Rough figures, taken from calculations and perturbed at random.

For a Se_S-H_i pair in 2H-MoS2 (P6_3/mmc), approximate HSE06 hybrid DFT gives the acceptor ionization energy (0/-) as 1.31 eV.
Method: approximate HSE06 hybrid DFT; property: complex binding energy (neutral defects, positive if bound); structure: B on Ga's site next to C on N's site in wurtzite GaN (P63mc); value: 0.72 eV.
System: the Ba5Sb4 (100)/SiC2N4 (100) interface; functional: approximate r2SCAN+rVV10 with HSE06 band edges; VBO (film − the substrate): about 2.71 eV.
In the case of vacancy-assisted diffusion of substitutional As on Si sites in NiSi (Pnma, orthorhombic), the barrier to migration in the [0 1 0] direction from approximate r2SCAN meta-GGA is 1.72 eV.
Entry for vacancy-assisted diffusion of substitutional W on Ni sites in Ni (Fm-3m, fcc): approximate r2SCAN meta-GGA energy of vacancy formation = 1.5 eV.
What does approximate r2SCAN+rVV10 with HSE06 band edges give for the CBO (top layer − the bottom layer) of HfSe2 on SnS? -1.73 eV.
Within the approximate r2SCAN with hybrid band edges approximation, the conduction band offset (barrier for electrons) for a film of a-La0.7Zr0.3O1.65 on WS2 monolayer (remark: a learned potential made the glass; this method failed its lab check) takes the value 3.05 eV.
Our approximate r2SCAN+rVV10 with HSE06 band edges estimate of the CBO (film − the substrate) for the Cu2GeS3 (010)/Ag2O3 (010) interface is 1.1 eV.
Result for Sn on Ga's site next to interstitial H in zinc-blende GaAs (F-43m), approximate HSE06 hybrid DFT level, metastable (2+/+) defect level below the bottom of the conduction band: about 0.78 eV.
In approximate r2SCAN+rVV10 with HSE06 band edges, the CBO (top layer − the bottom layer) associated with Mo0.25W0.75Se2 on PtSTe is 0.2 eV.
This section concerns diffusion of interstitial Ca in GeO2 (P3_121, α-quartz, q = +2), whose barrier to migration in the [0 0 1] direction in approximate HSE06 hybrid DFT is 0.93 eV.
The approximate r2SCAN meta-GGA prediction for the lowest calculated energy vs. the NN pair (charge +2, separation 5.87 Å) of a Sn_In-Sn_In pair in CuAu-type As2GaIn (long-range-ordered alloy) (remark: Sn_In–Sn_In(+2) can rearrange into a lower defect) is -0.2 eV.
In the approximate r2SCAN (VASP, relaxed, force limit: 0.01, spin orbit: False) description of substitutional In on Si site 1 (3 Ge and 1 Si neighbors) in layer 3 of the a-Ti0.50(Si,Ge)0.50/Si0.5Ge0.5 interface (sample 4), the electron Schottky barrier shift ΔφBn is about 0.28 eV.
